Estimates, from a fitted model

# ML-estimated elastic constant C44 [GPa]; ML-estimated Debye temperature θ_D [K]; ML-estimated shear modulus [GPa]
Pr0.05Sm0.95 is 21.3 160 19.2
Al17S10 is 35.9 430 35.8
Be2SiTe4 is 36.1 240 24.3
W5Nb2 is 117 360 123
ordered Rb0.5Cs0.5I is 4.68 120 6.1
I2InLi5N2 is 26.3 300 27.2
GaCa3N3 is 45.0 470 51
Ru2MnO is 103 400 95
Ni0.43Au0.57 is 66 230 44.4
Sr(BrO3)2 (strontium bromate) is 17.0 260 16.2
Fe0.16Ni0.84 is 122 450 83
SCl6 (sulfur hexachloride) is 3.92 150 4.12
In0.1Ga0.9P is 64 420 51
Al0.8N6.32Mo0.5544W0.3256 is 14.1 300 15.4
Te0.7Se0.3 is 27.4 150 14.7
AuCo is 78 250 53
ordered Ge0.5Si0.5Cu is 61 360 53
SrH2O2 is 12.0 340 19.6
BiKCs2Br6 is 6.7 130 7.2
HfTe2O7 is 59 320 44.9
MnI3 (manganese triiodide) is 7.5 130 8.3
Al0.58Sc0.42N is 113 750 96
Ni0.2Au0.8 is 54 190 36.7
SrSn(DyO3)2 is 74 440 75